I4/mmm Sr2ZnN2(001) on P42/mnm IrO2(100) by ML-r2SCAN+rVV10 -> shortest distance across 2.49 Å
cubic niobium carbide (100)/rhombohedral silver indium oxide (11-20) interface by ML-r2SCAN+rVV10 -> shortest distance across 2.03 Å
I4/mcm CuAl2(110) on Ibam SiSe2(010) by ML-r2SCAN+rVV10 -> shortest distance across 2.60 Å
P21/m HfSe3(10-1) on P-42m AgIn5Se8(001) by ML-r2SCAN+rVV10 -> shortest distance across 2.75 Å
hexagonal boron nitride (0001)/orthorhombic BaPd(010) interface by ML-r2SCAN+rVV10 -> shortest distance across 3.18 Å
tetragonal Ta2Ni(211)/cubic scandium monosulfide (100) interface by ML-r2SCAN+rVV10 -> shortest distance across 2.38 Å
orthorhombic CaNb2O4(010)/hexagonal Ta4AlC3(0001) interface by ML-r2SCAN+rVV10 -> shortest distance across 3.06 Å
L12 VIr3(100)/orthorhombic CaNb2O4(100) interface by ML-r2SCAN+rVV10 -> shortest distance across 2.50 Å